Estimated by a model fitted to DFT

## Ta (110) deposited on B-type pentoxide-structured Nb₂O₅ (110)
estimated r2SCAN+rVV10 results
remark: this method failed a lab check: a work of adhesion's change between two substrates
W_sep: 2.54 J m⁻²

## F-43m InP(110) on C2/m BiSe2(100)
estimated r2SCAN+rVV10 results
W_sep: 0.88 J m⁻²

## TaB₂ (101̄2) deposited on ScSi (010)
estimated r2SCAN+rVV10 results
W_sep: 2.64 J m⁻²

## CoPt (101) deposited on TlBiS₂ (101̄4)
estimated r2SCAN+rVV10 results
remark: this method failed a lab check: work of separation
W_sep: 1.76 J m⁻²

## IrO₂ (110) deposited on Yb₃Si₅ (101̄1)
estimated r2SCAN+rVV10 results
W_sep: 3.21 J m⁻²

## PtSb (101̄0) deposited on ZnSiAs₂ (110)
estimated r2SCAN+rVV10 results
remark: this method failed a lab check: work of separation
W_sep: 1.31 J m⁻²

## P-3m1 Ni2In3(0001) on P63/mmc WS2(0001)
estimated r2SCAN+rVV10 results
remark: this method failed a lab check: work of separation
W_sep: 0.46 J m⁻²

## FeCo (110) deposited on LaPt₂ (110)
estimated r2SCAN+rVV10 results
W_sep: 3.17 J m⁻²

## Ni₃Se₂ (011̄2) deposited on rhombohedral BaTiO₃ (112̄0)
estimated r2SCAN+rVV10 results
remark: this method failed a lab check: work of separation
W_sep: 0.79 J m⁻²

## Imm2 SrSi6N8(110) on Pnma BaCu2Se2(001)
estimated r2SCAN+rVV10 results
W_sep: 1.71 J m⁻²

## CaCd₂P₂ (0001) deposited on SbI₃ (0001)
estimated r2SCAN+rVV10 results
W_sep: 0.44 J m⁻²

## Pm-3m PdCu3(110) on P63/m Ti3Se4(10-10)
estimated r2SCAN+rVV10 results
W_sep: 2 J m⁻²

## CoGa₃ (001) deposited on LaSF (001)
estimated r2SCAN+rVV10 results
remark: this method failed a lab check: work of separation
W_sep: 1.15 J m⁻²

## body-centered cubic W (100) deposited on Co₂B (211)
estimated r2SCAN+rVV10 results
W_sep: 5.66 J m⁻²

## Ta₂C (0001) deposited on CaGa₄O₇ (100)
estimated r2SCAN+rVV10 results
remark: this method failed a lab check: work of separation
W_sep: 3.27 J m⁻²

## LaRu₂ (110) deposited on GdGaO₃ (100)
estimated r2SCAN+rVV10 results
remark: this method failed a lab check: work of separation
W_sep: 2.32 J m⁻²

## Li₂O (111) deposited on SrCl₂ (111)
estimated r2SCAN+rVV10 results
W_sep: 0.22 J m⁻²

## Pd₇Se₂ (100) deposited on VIr₃ (111)
estimated r2SCAN+rVV10 results
W_sep: 3.49 J m⁻²

## V₅Si₃ (101) deposited on Ta₂C (0001)
estimated r2SCAN+rVV10 results
W_sep: 4.89 J m⁻²

## P-6m2 NbN(10-10) on P63/mmc Ru(10-11)
estimated r2SCAN+rVV10 results
W_sep: 3.13 J m⁻²

## ferroelectric orthorhombic HfO₂ (100) deposited on t-ZrO₂ (001)
estimated r2SCAN+rVV10 results
W_sep: 2.82 J m⁻²

## ErAs (100) deposited on GaGeTe (0001)
estimated r2SCAN+rVV10 results
remark: this method failed a lab check: work of separation
W_sep: 0.37 J m⁻²

## CoSi (100) deposited on PbCl₂ (100)
estimated r2SCAN+rVV10 results
remark: this method failed a lab check: work of separation
W_sep: 0.86 J m⁻²

## Pt (111) deposited on ZrGe₂ (021)
estimated r2SCAN+rVV10 results
W_sep: 3.77 J m⁻²

## AlP (111)A deposited on Li₂S (111)
estimated r2SCAN+rVV10 results
W_sep: 1.15 J m⁻²

## P42/mnm RuO2(101) on P63/mmc CuScO2(11-20)
estimated r2SCAN+rVV10 results
remark: this method failed a lab check: work of separation
W_sep: 1.14 J m⁻²

## Cu₃Au (100) deposited on Ta₂Ni (211)
estimated r2SCAN+rVV10 results
W_sep: 4.43 J m⁻²

## Sc₂O₂S (0001) deposited on BeSe (111)A
estimated r2SCAN+rVV10 results
W_sep: 1.83 J m⁻²

## YB₄ (001) deposited on Zr₃GeO₈ (001)
estimated r2SCAN+rVV10 results
remark: this method failed a lab check: work of separation
W_sep: 3.42 J m⁻²

## Fm-3m Fe3Si(110) on Pmn21 WTe2(001)
estimated r2SCAN+rVV10 results
W_sep: 1.05 J m⁻²

## Ru (0001) deposited on orthorhombic BiVO₄ (010)
estimated r2SCAN+rVV10 results
remark: this method failed a lab check: work of separation
W_sep: 1.36 J m⁻²

## V₃B₄ (001) deposited on AgGaTe₂ (110)
estimated r2SCAN+rVV10 results
remark: this method failed a lab check: work of separation
W_sep: 2.37 J m⁻²